Estimates, from a fitted model

Each compound, then its ML-estimated average volume per atom [Å³]
Ce2MoPbO6: 14.65
Rb2CsFeF6: 18.97
CuC₂V₄H₃O: 8.76
La5Si2C2: 25.7
Ni₂C: 9.23
SrH6Mn3O10: 9.07
HoAl₁₀In₂: 19.08
PrCN2Br: 17.03
GdS₀.₈Se₀.₂F: 17.69
Rb₂CaV₄O₁₂: 17.20
As₀.₉₈₈Sb₀.₀₁₂: 22.0
SrNd₂CuO₅: 13.97
Si₂H₁₀Os₆O₇: 9.24
SbO: 18.10
Nd₀.₇La₀.₃B₆: 10.12
Sr₆La₂W₃O₁₈: 14.38
lutetium bromide: 33.2
AsSeBr: 27.3
LiSiVO₄: 10.04
Dy3AsO3: 17.33
Ho2ZnB2O7: 10.66
LaNd₂Ni₂Se₂O₄: 16.37
Cs2NaFeC6As6 (space group P21/c): 25.8
barium hexafluorohafnate: 14.55